K2TeI6 (P21/c) by ML-G0W0 with spin-orbit coupling -> estimated band gap 2.51 eV
Ti$_{22.1}$La$_{10.5}$Zr$_{2.5}$O$_{64.9}$ glass by ML-r2SCAN+rVV10 (remark: a learned potential made the glass) -> density 4.90 g/cm³
rhombohedral Ba$_3$Ru$_2$O$_9$ (#167) by ML-r2SCAN meta-GGA (remark: without LO-TO splitting) -> highest zone-center phonon 742 cm-1
monoclinic RbAg$_3$Te$_2$ (#14), (100) face by ML-r2SCAN meta-GGA -> surface energy 0.26 J/m2
amorphous As27Ga16Te57 by ML-r2SCAN+D3 (remark: a learned potential made the glass) -> formation energy -0.04 eV/atom
K(110)/delafossite-structured PtCoO$_2$(01$\bar{1}$2) stack by ML-r2SCAN+rVV10 (remark: this method failed a lab check) -> work of separation 1.54 J/m²
triclinic Lu$_5$GaS$_9$ (#2), Mg dopant on a Lu site (Mg$_{\mathrm{Lu}}$) by ML-r2SCAN with HSE06 band edges (remark: further charges may be stable) -> transition level above valence band (0/-1) 0.45 eV
Ca6YPt3 (P-6m2), (0001) surface by ML-r2SCAN meta-GGA -> work function 2.75 eV